We used a machine-learned model to estimate what the named method would give for every value below; these are not calculations or measurements. Some random noise has been added.

Checked the ML-r2SCAN meta-GGA segregation energy (minimum dopant energy over interface sites minus its energy within the semiconductor) for an extra oxygen atom between lattice sites at an interface site in the Cr3Si (A15)/Si(001) stack (remark: an idealized interface) and got -0.2 eV.
Question: For Al(111) on N-terminated Ti3AlN(001) with 8.9 atoms/nm² of carbon where the two meet (remark: not checked against measurements), what is the work of separation after relaxation in ML-r2SCAN meta-GGA? Answer: 1.40 J m⁻².
The ML-HSE06 hybrid DFT number for the binding energy (positive if they attract) (between neutral defects) of interstitial Cl next to interstitial Sc in diamond cubic Si (Fd-3m) is 1.5 eV.
Note on the W–Cl complex (Wᵢ–Cl_O) in bromellite (beryllium oxide): binding energy Eb for neutral pair from neutral constituents (positive = bound) with ML-HSE06 hybrid DFT is about -0.97 eV.
